SrGeTe₂ (R3̄m, No. 166), (101̄10) slab by ML-r2SCAN+rVV10 → ionization potential 4.53 eV
amorphous aluminum scandium oxynitride (Al₀.₈₆Sc₀.₁₄O₁.₀₉₁N₀.₂₇₃) by an ML model of a learned potential → density 3.11 g/cm³
WSe₂ monolayer supported on VSe₂ by ML-r2SCAN+rVV10 → unrelaxed work of separation 0.31 J/m²
C₆H₉ClN₂O₆P₂ (P1̄, No. 2) by ML-r2SCAN+rVV10 → hole mass 12.8 m_e